A fitted model's guesses for materials that may not exist

lanthanum scandium chromium selenide (La2ScCrSe6) (P21/c, #14) by ML-HSE06 hybrid DFT -> predicted band gap 1.30 eV
Bi3In5S12 (P-1) by ML-HSE06 hybrid DFT -> predicted band gap 2.33 eV
C5H12GaFe (P21/c, #14) by ML-HSE06 hybrid DFT -> predicted band gap 4.10 eV
radium gallium oxide (Ra2Ga2O5) (Pbca, #61) by ML-HSE06 hybrid DFT -> predicted band gap 4.39 eV
CdGa20P20S (P3, #143) by ML-DD-r2SCANH with spin-orbit coupling -> predicted band gap 2.30 eV
C12H10AgN5O3 (P-1, #2) by ML-HSE06 hybrid DFT -> predicted band gap 3.31 eV
KSr16Bi7Zr7OsO48 (P-1, #2) by ML-HSE06 hybrid DFT -> predicted band gap 1.11 eV
Al2SeS (P-3m1) by ML-HSE06 hybrid DFT -> predicted band gap 2.01 eV
nickel tungsten sulfide (NiW2S5) (C2/c, #15) by ML-DD-r2SCANH with spin-orbit coupling -> predicted band gap 0.96 eV
Li2Sr2Mg2SiTe3 (P-3m1, #164) by ML-DD-r2SCANH with spin-orbit coupling -> predicted band gap 1.50 eV
Ge2As3Si (C2, #5) by ML-HSE06 hybrid DFT -> predicted band gap 1.25 eV
strontium lanthanum rhodium oxide (SrLaRhO4) (I4mm, #107) by ML-HSE06 hybrid DFT -> predicted band gap 1.89 eV
YGa2Fe3O9 (P4/mmm) by ML-HSE06 hybrid DFT -> predicted band gap 2.97 eV
Sr2SnO4 (I4/mmm) by ML-DD-r2SCANH with spin-orbit coupling -> predicted band gap 5.81 eV
zinc lanthanum telluride (ZnLa2Te4) (I-4, #82) by ML-G0W0 with spin-orbit coupling -> predicted band gap 1.49 eV
silver cadmium thorium selenide (Ag2CdThSe4) (I-4, #82) by ML-HSE06 hybrid DFT -> predicted band gap 1.89 eV